Output of a DFT surrogate

With ML-HSE06 + spin-orbit coupling, we obtain for Zn0.75Mg0.25Se0.25Te0.75/AlP0.125Sb0.875 on InP(001) (remark: this method failed a lab check) an electron barrier from the first layer into the second of -0.14 eV.